A fitted model's guesses (not simulated directly)

Formula  Space group  Case  Method  Diffusion barrier [eV]
BeNb2O6  C2/c  O vacancy diffusion, ion charge: -2, path: the easiest  ML-r2SCAN on a learned potential's paths  0.84
LiCu2S2  P-3m1  S migration by the vacancy mechanism, path: the easiest  ML-r2SCAN on a learned potential's paths  0.85
CoO  P63mc  O vacancy diffusion, ion charge: -2, path: the easiest  ML-r2SCAN on a learned potential's paths  1.46
Sc2HfFe  Cmcm  Sc vacancy diffusion, path: the easiest  ML-r2SCAN on a learned potential's paths  0.61